Surrogate-model predictions for real and hypothetical materials.

| formula | symmetry | case | theory | remark | result |
|---|---|---|---|---|---|
| RbNbIn9Ni2Sn2 | C2/m | - | ML-r2SCAN+rVV10 | - | formation energy per atom -0.12 eV atom⁻¹ |
| hexagonal MoTe₂ (0001) grown on BeO (10-10) | - | - | ML-r2SCAN+rVV10 | this method failed a lab check | work of separation W_sep 0.35 J/m^2 |
| Sr₂HfO₄ | P2₁/c | niobium substitutional on hafnium (Nb_Hf), growth conditions most conducive to defect formation | ML-r2SCAN with HSE06 band edges | further charges may be stable | formation energy for EF in the middle of the band gap -0.11 eV |
| Li4CaCo10C18 | P2/c | - | ML-r2SCAN+rVV10 | - | bulk elastic modulus 164 GPa |
| Ti3VC4 | Pm-3m | (110) surface | ML-DFT (PBEsol) | - | work function φ 4.05 eV |
| BaTi₄MnO₈ | P2₁/c | - | ML-r2SCAN+U | - | electron band mass 4.8 mₑ |
| ScPdSb | F-43m | sulfur substitutional on antimony (S_Sb) | ML-r2SCAN with HSE06 band edges | further charges may be stable | acceptor ionization energy (0/-) 0.42 eV |
| SbSI | Pnma | (1 0 0)-oriented surface | ML-r2SCAN+rVV10 | - | valence band maximum below the vacuum level 5.93 eV |